These calculated values have been blurred a little, so none is exact

m-hafnium oxide, Mg substituting for Hf next to Nb substituting for Hf; approximate HSE06; transition level below conduction band (-1/-2): 0.68 eV
InGaZnO4 in P2/m, vacancy of Ga next to interstitial H, an ordered alloy; approximate HSE06 (remark: the host may rearrange around v_Ga–H_i(+1)); transition level below conduction band (+1/-2): 1.96 eV
4H-silicon carbide, Al substituting for Si next to an O interstitial; approximate HSE06; transition level below conduction band (0/-1): 1.3 eV
diamond (carbon), Mg at a substitutional site next to the vacancy; approximate HSE06; transition level below conduction band (-1/-2): 2.44 eV
HfZrO4 in Pc, Y on Zr's site next to a vacancy of O, an ordered alloy; approximate HSE06; transition level below conduction band (+1/0): 1.77 eV